Surrogate-model predictions

When Mg on Si's site next to interstitial Li in 4H-SiC in P63mc is calculated with ML-estimated HSE06 hybrid DFT (remark: shallow levels aren't counted), the transition level above valence band (0/-1) is 0.68 eV. We ran ML-predicted HSE06 hybrid DFT on the V_O–Na_i complex in monoclinic HfO2 (remark: shallow levels aren't counted) and found that its transition level above valence band (0/-1) is 5.18 eV. We ran surrogate HSE06 hybrid DFT on the Mg_Ga–Na_Ga complex in β-Ga2O3 in C2/m (remark: shallow levels aren't counted) and found that its transition level above valence band (-1/-2) is 1.65 eV. We ran estimated HSE06 hybrid DFT on Be on Zr's site next to interstitial Ni in monoclinic ZrO2 in P21/c (remark: shallow levels aren't counted) and found that its transition level above valence band (0/-1) is 2.79 eV. We ran estimated HSE06 hybrid DFT on the Te_O–V_O complex in α-Al2O3 in R-3c (remark: shallow levels aren't counted) and found that its transition level above valence band (+1/0) is 4.36 eV.